Estimates, from a fitted model

compound | ML-estimated band gap [electron volts]
LiNa2TbO3 = 5.02
YbVS2O8 = 2.55
NaRb0.05K0.95Te = 2.64
Sb(GaSe2)3 = 2.01
CsNd2I3O13 = 3.66
Zn3Cu2As3HO12 = 3.10
MgSc1.92Tm0.08S4 (space group Fd-3m, No. 227) = 2.97
TlAg0.8H0.2O2 = 1.45